# Surrogate-model predictions for possibly hypothetical materials (not calculations)

Q: What does ML-r2SCAN+rVV10 give for a neutral tellurium vacancy in MgZn2Be3Te6 (Pna2_1, orthorhombic) (in the tellurium-rich limit)?
A: The formation energy is 3.5 eV.

Task: estimate the ML-r2SCAN with HSE06 band edges result for erbium dihydride/silicon (110), with Be segregated at the interface (remark: this method failed a lab check; 4f levels left out).
Answer: electron barrier 0.4 eV

Task: estimate the ML-r2SCAN+rVV10 result for NaSn2Bi2 (R-3m, rhombohedral).
Answer: plasma frequency 3.7 eV

Q: What does ML-r2SCAN+rVV10 give for Ba2MnS3 (Pnma, orthorhombic)?
A: The electron effective mass is 0.7 electron masses.

Q: What does ML-r2SCAN+rVV10 give for TlBaBr3 (Cmcm)?
A: The electron effective mass is 0.7 electron masses.

Task: estimate the ML model of a dielectric-dependent hybrid with spin–orbit coupling result for the β-Al0.25In0.5Ga1.25O3/β-(In0.25Ga0.75)2O3 interface, strained to β-Ga2O3 (010) (remark: this method failed a lab check).
Answer: electron barrier from the first layer into the second -0.2 eV

Q: What does ML-r2SCAN+rVV10 give for melt-quenched amorphous Si0.46C0.21N0.2H0.13 (2.615 g/cm3) (remark: a learned potential made the glass)?
A: The Young's modulus is 206 GPa.

Task: estimate the ML-DFT (r2SCAN) result for amorphous Ta52As35Y13 oxynitride with 36% N (remark: a learned potential made the glass).
Answer: formation energy -2.0 eV/atom

Task: estimate the ML-DFT (r2SCAN) result for Ti2Cu3GaGe4 (P-4m2, tetragonal).
Answer: estimated band gap 0.0 eV

Q: What does ML-r2SCAN+rVV10 with HSE06 band edges give for orthorhombic zinc chloride (010)/tetragonal calcium peroxide (001)?
A: The valence offset (film less substrate) is -1.3 eV.

Task: estimate the ML-DFT (r2SCAN) result for nickel diantimonide/silicon (100).
Answer: interface energy 0.7 J/m²

Task: estimate the ML-hybrid DFT (HSE06) result for BaAl2GeSe3S2 (C2/m, monoclinic).
Answer: estimated band gap 2.9 eV

Task: estimate the ML-r2SCAN+rVV10 with HSE06 band edges result for P63/mmc Ti2AlC(0001) on Pnma GeSe(001) (remark: this method failed a lab check).
Answer: electron barrier 0.7 eV

Task: estimate the ML-DFT (r2SCAN) result for Sr3CaNd2AsN3Cl2 (P-1, triclinic).
Answer: bulk modulus 58 GPa

Task: estimate the ML-r2SCAN+rVV10 result for melt-quenched amorphous Al0.65Zr0.2Hf0.12Y0.03O1.17N0.33 (remark: a learned potential made the glass).
Answer: Young's modulus 158 GPa

Q: What does ML-DFT (r2SCAN) give for Ra3Bi4O12 (P4/mmm)?
A: The shear modulus is 70 GPa.